Surrogate-model predictions for materials that may not exist

Crystal & Symmetry & Case & Method & Ionization potential [eV] \\
\hline
YOF(001) slab & P4/nmm, no. 129 & from the bulk band edges & ML-r²SCAN & 7.7 \\
Sr$_{3}$MgSc$_{2}$Te$_{3}$S$_{4}$(10-10) slab & P-3m1, no. 164 & from the bulk band edges & ML-r²SCAN & 4.4 \\
KGeNbO$_{5}$(010) slab & C2/c, no. 15 & from the bulk band edges & ML-r²SCAN & 6.5 \\
Cs$_{2}$BiH$_{4}$F$_{10}$(10-1) slab & P2$_{1}$/c, no. 14 & from the bulk band edges & ML-r2SCAN+U & 8.1 \\
PtP$_{2}$S$_{6}$(111) slab & Pmna, no. 53 & from the bulk band edges & ML-r²SCAN & 6.2 \\
AgGaTeSe(011) slab & I2$_{1}$2$_{1}$2$_{1}$, no. 24 & from the bulk band edges & ML-r²SCAN & 5.3 \\
SrBi2Sb2O9 & Cmc21 & (110) surface, from the bulk band edges & ML-r²SCAN & 6.7 \\
Tl$_{2}$S$_{3}$(001) slab & C2/c, no. 15 & from the bulk band edges & ML-HSE06 & 4.8 \\